| Formula | Theory | Unrelaxed separation energy per unit area [J m-2] |
|---|---|---|
| Ti (101̄0)–single-layer PdSe₂ interface | ML-r2SCAN+rVV10 | 6.6 |
| Ti₂CCl₂–single-layer ZrSe₃ interface | ML-r2SCAN+rVV10 | 0.3 |
| Co (0001)–single-layer ZrNCl interface | ML-r2SCAN+rVV10 | 0.3 |
| Al (110)–single-layer ZrS₃ interface | ML-r2SCAN+rVV10 | 1.4 |
| monolayer phosphorene on Pd(111) | ML-r2SCAN+rVV10 | 2.8 |
| Pt (111)–single-layer ZrNCl interface | ML-r2SCAN+rVV10 | 0.4 |
| Rh (110)–single-layer ZrS₃ interface | ML-r2SCAN+rVV10 | 3.5 |
| In (101)–single-layer WSi₂N₄ interface | ML-r2SCAN+rVV10 | 0.3 |
| Zn (101̄0)–single-layer SnS interface | ML-r2SCAN+rVV10 | 0.5 |
| VSe₂–single-layer PtS₂ interface | ML-r2SCAN+rVV10 | 0.3 |
| Ni (110)–single-layer PtTe₂ interface | ML-r2SCAN+rVV10 | 2.0 |
| Ru (0001)–single-layer SnSe₂ interface | ML-r2SCAN+rVV10 | 5.2 |